Properties predicted by machine learning for possibly hypothetical materials (not simulated directly).

According to ML-r2SCAN, Co3RhO6 in R-3, No. 148 has a lattice vibrational free energy at 600 K of -19 meV atom⁻¹.